Estimates, from a fitted model

For each compound: ML-estimated band-gap energy [eV]; ML-estimated bulk modulus B [GPa]; ML-estimated Debye temperature Θ_D [kelvin]
KTaMo₂O₇ (potassium tantalum molybdenum oxide) is 1.31 153 457
Y₀.₀₂₈₈La₀.₉₃₁₂FeO₃ (yttrium lanthanum iron oxide) is 2.15 170 473
Li₂HgSe₂(H₂O)₂ is 2.34 23.3 215
K₂Sb₀.₈La₀.₂O₃ is 3.80 44.9 303
NiS0.7O0.3 is 0.82 117 378
Rb0.8K0.2CuGeSe3 is 1.58 24.5 186
V₂W₂O₉ (vanadium tungsten oxide) is 1.67 137 429
Ba₃Ag₂(SnSe₄)₂ is 1.62 38.6 188
BeCd₄Se₄S is 2.24 60 212
K2Ga3AgTe0.3Se5.7 is 1.93 28.2 189
Ba₃Sb₄In₂ is 0.53 33.1 179
Al₀.₈₅Ga₀.₁₅As₀.₄₁Sb₀.₅₉ is 1.50 64 318
InLa2RbS7Sn is 2.45 37.7 230
SbN is 1.38 51 305
Cs₃VW₃O₁₃ (cesium vanadium tungsten oxide) is 2.69 50 252
Ba2HgSbP is 0.63 37.1 178
Al0.57In0.43P is 2.32 79 393
Tl₄Ni₂Bi₁₀S₁₉ (thallium nickel bismuth sulfide) is 0.70 37.9 182
Na₂La₂GeO₆ is 4.68 83 379
Na₂ZnC₄B₄ is 1.52 101 703
Gd₃.₇₇Sc₀.₂₃S₆ (gadolinium scandium sulfide) is 2.32 83 288
Re₀.₉₅Mo₀.₀₅C₄O₄ is 3.06 20.0 238
Ba2In2Se4.25S0.75 is 2.24 38.2 189
In0.14Ga1.86O3 is 4.73 180 532